Estimates from a network trained on simulations for known or invented materials

1. cubic ordered Mg0.25Zn0.75Se (P-43m, #215), Fe_Zn, defect formation energy minimized over growth conditions: ML-r2SCAN with HSE06 band edges (remark: further charges may be stable) formation energy with Fermi level at valence band top (charge +1) -0.6 eV
2. trigonal barium tetragermanate (BaGe4O9) (P321, #150), Sb_Ge, defect formation energy minimized over growth conditions: ML-r2SCAN with HSE06 band edges (remark: further charges may be stable) formation energy with Fermi level at valence band top (charge +1) -2.8 eV
3. monoclinic molybdic oxide (MoO3) (P21/c, #14), H_i, defect formation energy minimized over growth conditions: ML-r2SCAN with HSE06 band edges (remark: further charges may be stable) formation energy with Fermi level at valence band top (charge +1) -2.2 eV
4. Sc2GeSe4 (Fd-3m), F on Se's site, in the growth that favours it most: ML-r2SCAN+rVV10 with HSE06 band edges (remark: further charges may be stable) formation energy with Fermi level at valence band top (charge +1) 0.8 eV
5. trigonal BaInGaCl6 (P3m1, #156), V_Cl, defect formation energy minimized over growth conditions: ML-r2SCAN with HSE06 band edges (remark: further charges may be stable) formation energy with Fermi level at valence band top (charge +1) -0.8 eV
6. monoclinic Sr3Ga2P4 (C2/c, #15), Ga_i, defect formation energy minimized over growth conditions: ML-r2SCAN with HSE06 band edges (remark: further charges may be stable) formation energy with Fermi level at valence band top (charge +1) 1.5 eV
7. hexagonal dysprosium(III) oxide, H_i, defect formation energy minimized over growth conditions: ML-r2SCAN with HSE06 band edges (remark: further charges may be stable) formation energy with Fermi level at valence band top (charge +1) -1.4 eV
8. triclinic As2Te3O11 (P-1, #2), N_O, defect formation energy minimized over growth conditions: ML-r2SCAN with HSE06 band edges (remark: further charges may be stable) formation energy with Fermi level at valence band top (charge +1) 2.9 eV
9. BaSb2O6 (P-31m), Te on O's site, in the growth that favours it most: ML-r2SCAN with HSE06 band edges (remark: further charges may be stable) formation energy with Fermi level at valence band top (charge +1) 0.8 eV
10. glaserite-type K3YV2O8, C_O, defect formation energy minimized over growth conditions: ML-r2SCAN with HSE06 band edges (remark: further charges may be stable) formation energy with Fermi level at valence band top (charge +1) 1.8 eV
11. rhombohedral molybdenum(IV) telluride (MoTe2) (R3m, #160), Br_Te, defect formation energy minimized over growth conditions: ML-r2SCAN+rVV10 with HSE06 band edges (remark: further charges may be stable) formation energy with Fermi level at valence band top (charge +1) 0.5 eV
12. monoclinic AgGaSeS (Cc, #9), S_Ga, defect formation energy minimized over growth conditions: ML-r2SCAN with HSE06 band edges (remark: further charges may be stable) formation energy with Fermi level at valence band top (charge +1) 2.2 eV
13. monoclinic ordered SnSe0.5S1.5 (C2/m, #12), N_S, defect formation energy minimized over growth conditions: ML-r2SCAN+rVV10 with HSE06 band edges (remark: further charges may be stable) formation energy with Fermi level at valence band top (charge +1) 2.6 eV
14. orthorhombic RbSn3As3 (Pnma, #62), Mo_As, defect formation energy minimized over growth conditions: ML-r2SCAN+rVV10 with HSE06 band edges (remark: further charges may be stable) formation energy with Fermi level at valence band top (charge +1) 2.8 eV
15. monoclinic PtN2S2 (C2/m, #12), H_i, defect formation energy minimized over growth conditions: ML-r2SCAN+rVV10 with HSE06 band edges (remark: further charges may be stable) formation energy with Fermi level at valence band top (charge +1) 0.1 eV
16. orthorhombic LISe, Zr_In, defect formation energy minimized over growth conditions: ML-r2SCAN+rVV10 with HSE06 band edges (remark: further charges may be stable) formation energy with Fermi level at valence band top (charge +1) -0.7 eV